Estimated by a model fitted to DFT

Q: What does ML-predicted HSE06 give for a Ni–Cd defect pair (Ni(i)–Cd(Ga)) in beta-Ga2O3 (remark: shallow levels aren't counted)?
A: The acceptor level (-/0) below Ec is 0.53 eV.